Output of a DFT surrogate for real and hypothetical materials (not simulated directly)

## amorphous Si-Hf-O-N (cation ratio Si:Hf = 66:34, N/(N+O) = 0.38)
ML-r2SCAN with HSE06's shift results
remark: a learned potential made the glass; this method failed a lab check
estimated E_Tauc: 4.28 eV

## amorphous Sb44In17Te39
ML-r2SCAN with HSE06's shift results
remark: a learned potential made the glass; this method failed a lab check
estimated E_Tauc: 0.31 eV

## amorphous Hf0.74Al0.14Zr0.12Ox
ML-r2SCAN with HSE06's shift results
remark: a learned potential made the glass; this method failed a lab check
estimated E_Tauc: 5.42 eV

## amorphous Ge–Sb–Se (19 at.% Ge, 15 at.% Sb and 66 at.% Se)
ML-r2SCAN with HSE06's shift results
remark: a learned potential made the glass; this method failed a lab check
estimated E_Tauc: 1.68 eV

## amorphous Ti70Hf23Ni7 oxide
ML-r2SCAN with HSE06's shift results
remark: a learned potential made the glass; this method failed a lab check
estimated E_Tauc: 4.06 eV

## amorphous Ge–Te–Se (56 at.% Ge, 18 at.% Te and 26 at.% Se)
ML-r2SCAN with HSE06's shift results
remark: a learned potential made the glass; this method failed a lab check
estimated E_Tauc: 0.47 eV

## amorphous Al0.56Ba0.23P0.21Ox
ML-r2SCAN with HSE06's shift results
remark: a learned potential made the glass; this method failed a lab check
estimated E_Tauc: 6.15 eV

## amorphous Si–Se–S (28 at.% Si, 8 at.% Se and 64 at.% S)
ML-r2SCAN with HSE06's shift results
remark: a learned potential made the glass; this method failed a lab check
estimated E_Tauc: 3.05 eV

## amorphous Bi0.51Ti0.35Zr0.14Ox
ML-r2SCAN with HSE06's shift results
remark: a learned potential made the glass; this method failed a lab check
estimated E_Tauc: 3.62 eV

## amorphous La0.43Ga0.4Y0.1Hf0.07Ox
ML-r2SCAN with HSE06's shift results
remark: a learned potential made the glass; this method failed a lab check
estimated E_Tauc: 4.88 eV

## amorphous Al-Si-O-N (cation ratio Al:Si = 69:31, N/(N+O) = 0.85)
ML-r2SCAN with HSE06's shift results
remark: a learned potential made the glass; this method failed a lab check
estimated E_Tauc: 4.30 eV

## amorphous Al0.45Y0.22Zn0.18B0.15Ox
ML-r2SCAN with HSE06's shift results
remark: a learned potential made the glass; this method failed a lab check
estimated E_Tauc: 4.97 eV